Task: estimate the ML-r2SCAN+rVV10 with HSE06 band edges result for trirutile MgSb₂O₆(001)/hexagonal ZnS(0001)A [4H polytype].
Answer: valence offset (film less substrate) -1.34 eV

Task: estimate the ML-r2SCAN+rVV10 with HSE06 band edges result for orthorhombic YAlO₃(100)/tetragonal ZnSnP₂(110), lattice match 2.
Answer: valence offset (film less substrate) -3.28 eV

Task: estimate the ML-r2SCAN+rVV10 with HSE06 band edges result for rhombohedral Sb₂Te₃(0001)/orthorhombic AlInN₂(100) [wurtzite (11-20)].
Answer: valence offset (film less substrate) 0.91 eV

Q: What does ML-r2SCAN+rVV10 with HSE06 band edges give for cubic CaTe(100)/hexagonal WS₂(0001)?
A: The valence offset (film less substrate) is 0.72 eV.

Q: What does ML-r2SCAN+rVV10 with HSE06 band edges give for P63/mmc InSe(0001) on Imm2 SrSi6N8(110), fit 2?
A: The valence offset (film less substrate) is 0.83 eV.

Task: estimate the ML-r2SCAN+rVV10 with HSE06 band edges result for cubic K₂SiF₆(111)/trigonal HfSe₂(0001).
Answer: valence offset (film less substrate) -3.91 eV

Q: What does ML-r2SCAN+rVV10 with HSE06 band edges give for cubic ScPdSb(110)/cubic SrTe(100)?
A: The valence offset (film less substrate) is 1.73 eV.

Task: estimate the ML-r2SCAN+rVV10 with HSE06 band edges result for half-Heusler LiAlGe(110)/cubic ScNiSb(100), lattice match 3.
Answer: valence offset (film less substrate) 0.13 eV

Task: estimate the ML-r2SCAN+rVV10 with HSE06 band edges result for Pm-3m CsPbBr3(110) on P3221 SiO2(01-11).
Answer: valence offset (film less substrate) 4.08 eV

Q: What does ML-r2SCAN+rVV10 with HSE06 band edges give for cubic Ar(100)/rhombohedral Al₆Ge₅(101̄1)?
A: The valence offset (film less substrate) is -6.47 eV.

Task: estimate the ML-r2SCAN+rVV10 with HSE06 band edges result for tetragonal TlInSe₂(110)/rhombohedral KLuS₂(0001).
Answer: valence offset (film less substrate) 0.60 eV

Task: estimate the ML-r2SCAN+rVV10 with HSE06 band edges result for rhombohedral Al₂O₃(0001)/orthorhombic Sr₃GeO(010).
Answer: valence offset (film less substrate) -5.55 eV

Q: What does ML-r2SCAN+rVV10 with HSE06 band edges give for I41/amd HfSiO4(110) on P42/nmc ZrO2(001)?
A: The valence offset (film less substrate) is -0.14 eV.

Q: What does ML-r2SCAN+rVV10 with HSE06 band edges give for P3121 GeO2(10-10) on R-3m RbLaO2(0001)?
A: The valence offset (film less substrate) is -3.85 eV.

Q: What does ML-r2SCAN+rVV10 with HSE06 band edges give for orthorhombic PtGeSe(010)/rhombohedral ZnPdF₆(011̄2)?
A: The valence offset (film less substrate) is 2.98 eV.

Q: What does ML-r2SCAN+rVV10 with HSE06 band edges give for tetragonal Ba₂PbO₄(112)/perovskite SrBiO₃(101̄)?
A: The valence offset (film less substrate) is -1.32 eV.